compound & method & remark & result \\
\hline
Fm-3m Al(100) on I-43m Ca4Al6O13(100) & ML-r²SCAN+rVV10 with HSE06 band edges & this method failed a lab check & E$_{c}$ − E$_{F}$ at the interface 1.78 eV \\
interface between crystalline HfWC$_{2}$ and a-HfSiO$_{4}$, interfacial oxygen 4.5 nm⁻² & ML-r2SCAN & a learned potential made the glass; this method failed a lab check & gate electrode EWF 4.15 eV \\